{"formula": "triclinic B1 Po4 W1", "sg": "P1", "xc": "ML-HSE06+D3", "formation energy from the elements [eV per atom]": 0.1}
{"formula": "monoclinic Br3 Mg2 O2", "sg": "C2/m", "xc": "ML-DFT (r2SCAN)", "formation energy from the elements [eV per atom]": -1.6}
{"formula": "triclinic Ba2 Ho1 S7 Tl2 Y1", "sg": "P1", "xc": "ML-r²SCAN+rVV10", "formation energy from the elements [eV per atom]": -1.8}
{"formula": "trigonal Ba1 Cd1 Fe4 O8", "sg": "P3", "xc": "ML-r²SCAN+U", "formation energy from the elements [eV per atom]": -1.9}
{"formula": "orthorhombic Ge6 La1 Mn6", "sg": "Imm2", "xc": "ML-DFT (r2SCAN)", "formation energy from the elements [eV per atom]": -0.3}
{"formula": "orthorhombic Al2 Ba3 Ga2", "sg": "Immm", "xc": "ML-DFT (r2SCAN)", "formation energy from the elements [eV per atom]": -0.4}
{"formula": "trigonal Co2 Pt1", "sg": "P3̄m1", "xc": "ML-DFT (r2SCAN)", "formation energy from the elements [eV per atom]": 0.0}
{"formula": "trigonal potassium aluminium molybdate", "sg": "P3̄m1", "xc": "ML-r²SCAN+rVV10", "formation energy from the elements [eV per atom]": -2.5}
{"formula": "rhombohedral Fe1 N1 Pt2", "sg": "R3m", "xc": "ML-DFT (r2SCAN)", "formation energy from the elements [eV per atom]": 0.0}
{"formula": "K2TiI4Br2", "sg": "C2/m", "xc": "ML-r²SCAN+rVV10", "formation energy from the elements [eV per atom]": -1.4}
{"formula": "hexagonal Be3 Ca2 S13 Se1 Zn9", "sg": "P6₃", "xc": "ML-DFT (r2SCAN)", "formation energy from the elements [eV per atom]": -1.2}
{"formula": "monoclinic Co1 Ge16 H10 N12", "sg": "C2/m", "xc": "ML-r²SCAN+rVV10", "formation energy from the elements [eV per atom]": -0.1}